# Values estimated by a neural network for possibly hypothetical materials (not first-principles results)

InGaP2(110) covered by Zr3In was studied in ML-r²SCAN, where its interfacial energy equals -0.83 J m⁻².
a MgAl2Se4(0001) [R-3m]/BaTiO3(11-20) [R3m] junction was studied in ML-r2SCAN+rVV10 with HSE06 band edges, where its valence-band offset (MgAl2Se4 minus BaTiO3) equals 1.74 eV.